## 1L-MoS$_{2}$ supported on Ta (110)
ML-r²SCAN+rVV10 with HSE06 band edges results
remark: this method failed a lab check
Φ$_{Bn}$: 0.88 eV

## monolayer WSSe (S side down) on Au(110)
ML-r²SCAN+rVV10 with HSE06 band edges results
remark: this method failed a lab check
Φ$_{Bn}$: 0.48 eV

## 1L-SnS supported on TaS$_{2}$
ML-r²SCAN+rVV10 with HSE06 band edges results
remark: this method failed a lab check
Φ$_{Bn}$: 1.91 eV

## monolayer MoTe2 on NbSe2
ML-r²SCAN+rVV10 with HSE06 band edges results
remark: this method failed a lab check
Φ$_{Bn}$: 1.37 eV

## monolayer PdS2 on ZrSiSe
ML-r²SCAN+rVV10 with HSE06 band edges results
remark: this method failed a lab check
Φ$_{Bn}$: 0.92 eV

## 1L-MoSSe (S side down) supported on Y (0001)
ML-r²SCAN+rVV10 with HSE06 band edges results
remark: this method failed a lab check
Φ$_{Bn}$: 0.57 eV

## 1L-PtS$_{2}$ supported on TiS$_{2}$
ML-r²SCAN+rVV10 with HSE06 band edges results
remark: this method failed a lab check
Φ$_{Bn}$: 1.56 eV

## monolayer PbI2 on In(001)
ML-r²SCAN+rVV10 with HSE06 band edges results
remark: this method failed a lab check
Φ$_{Bn}$: -0.20 eV

## 1L-WS$_{2}$ supported on Ru (10-10)
ML-r²SCAN+rVV10 with HSE06 band edges results
remark: this method failed a lab check
Φ$_{Bn}$: 0.87 eV

## 1L-WSSe (Se side down) supported on Co (0001)
ML-r²SCAN+rVV10 with HSE06 band edges results
remark: this method failed a lab check
Φ$_{Bn}$: 0.87 eV

## 1L-MoS$_{2}$ supported on Sb (0001)
ML-r²SCAN+rVV10 with HSE06 band edges results
remark: this method failed a lab check
Φ$_{Bn}$: 0.21 eV

## 1L-Bi$_{2}$Se$_{3}$ supported on graphite
ML-r²SCAN+rVV10 with HSE06 band edges results
remark: this method failed a lab check
Φ$_{Bn}$: -0.61 eV

## 1L-SnSe$_{2}$ supported on PtTe
ML-r²SCAN+rVV10 with HSE06 band edges results
remark: this method failed a lab check
Φ$_{Bn}$: 0.17 eV

## monolayer SnSe on Ag(100)
ML-r²SCAN+rVV10 with HSE06 band edges results
remark: this method failed a lab check
Φ$_{Bn}$: 0.58 eV

## 1L-phosphorene supported on TaSe$_{2}$
ML-r²SCAN+rVV10 with HSE06 band edges results
remark: this method failed a lab check
Φ$_{Bn}$: 1.33 eV

## 1L-GaTe supported on AuIn$_{2}$ (111)
ML-r²SCAN+rVV10 with HSE06 band edges results
remark: this method failed a lab check
Φ$_{Bn}$: 0.59 eV